All results below come from a machine-learned surrogate that estimates what the named method would give; none is a calculation or measurement. Some random noise has been added.

According to ML-HSE06 hybrid DFT, the binding energy E_b for neutral pair from neutral constituents (energy cost of separating the pair) for substitutional Mn next to C at an interstitial site (Mn_Ge–C_i) in diamond-cubic Ge equals about 2.9 eV.
For the binding energy for neutral defects (positive = bound) for the Pt_Ge–Cr_Si center in zinc-blende SiGe (ordered alloy phase), the ML-HSE06 hybrid DFT value is 0.6 eV.
In the ML-HSE06 hybrid DFT description of a bromine dopant on a germanium site paired with a boron interstitial defect in zinc-blende Si0.5Ge0.5 (ordered alloy phase), the binding energy E_b for neutral pair from neutral constituents (positive means attraction) is about 3.9 eV.
Note that the ML-HSE06 hybrid DFT binding energy (positive if they attract) (between neutral defects) for a pair made of the cobalt interstitial and ruthenium on a lattice site in Si-I is about 1.7 eV.
Density functional theory with ML-HSE06 hybrid DFT puts the trapping energy (energy released when the neutral cluster binds one more neutral interstitial) for the dopant-decorated vacancy ZnV in diamond cubic Si (Fd-3m) with the chromium interstitial attached at 2.6 eV.
For a substitutional molybdenum impurity next to hafnium in an interstitial position in elemental silicon-I, ML-HSE06 hybrid DFT gives the Eb (neutral pair from neutral constituents, energy released on pairing) as about 2.52 eV.
System: Zn on Ge's site next to interstitial Hf in zinc-blende SiGe (F-43m, an ordered alloy); functional: ML-HSE06 hybrid DFT; association energy (neutral pair from neutral constituents, positive if bound): 2.3 eV.
ML-HSE06 hybrid DFT predicts the interstitial binding energy (relative to the existing neutral cluster and a distant neutral interstitial, positive if bound) for the defect in diamond cubic Si (Fd-3m) made by adding interstitial lithium to a vacancy with three S on neighbouring lattice sites to be about 1.5 eV.
When a vacant site bordered by one Sb and one B in substitutional positions in diamond cubic silicon (remark: all defects neutral) is treated with ML-HSE06 hybrid DFT, the overall binding energy is 2.51 eV.
The binding energy (positive if they attract) (between neutral defects) for a Co–Co defect pair (Co_Ge–Co_Ge) in zinc-blende SiGe (compositionally ordered alloy), according to ML-HSE06 hybrid DFT, is 0.4 eV.
Checked the ML-HSE06 hybrid DFT E_b (neutral defects, > 0 is attractive) for a defect pair of a substitutional aluminum atom and a substitutional vanadium atom in diamond-cubic germanium and got 0.4 eV.
We consider the dopant-decorated vacancy AsS2V in Si-I (remark: all defects neutral), for which the ML-HSE06 hybrid DFT total cluster binding energy is 7.30 eV.
According to ML-HSE06 hybrid DFT, the E<sub>b</sub> for neutral pair from neutral constituents (positive = bound) for tin on a lattice site next to oxygen at an interstitial site (Sn<sub>Ge</sub>–O<sub>i</sub>) in diamond-cubic Ge (No. 227) equals 0.10 eV.
Evaluating the binding energy of the added interstitial for diamond-cubic Ge (Fd-3m) containing one platinum atom in an interstitial position attached to the vacancy-dopant cluster Sn2V (remark: all defects neutral) with ML-HSE06 hybrid DFT gives 3.6 eV.
